Machine-learning estimates, not calculations

When the Ta_{Hf}-Cu_{i} associate in m-HfO2 is calculated with ML-HSE (remark: shallow levels aren't counted), the double acceptor level (−/2−) below Ec is 0.26 eV.